Cs₂Ca₂La₆Hf₇Ta₂O₃₁ [P2₁/c, No. 14] by ML-r2SCAN meta-GGA -> bulk elastic modulus 75 GPa
Tl(0001) on a Hf-terminated SrHfO₃(101) substrate by ML-r²SCAN+rVV10 with HSE06 band edges -> n-type Schottky barrier height 2.36 eV
monolayer SnSe2 on VS2 by ML-r²SCAN+rVV10 with HSE06 band edges (remark: this method failed a lab check) -> n-type Schottky barrier height 0.50 eV
CoGa₃(001) [P4₂/mnm] contact to ZnSb₂O₆(101) [P4₂/mnm] by ML-r²SCAN+rVV10 with HSE06 band edges (remark: this method failed a lab check) -> n-type Schottky barrier height -0.24 eV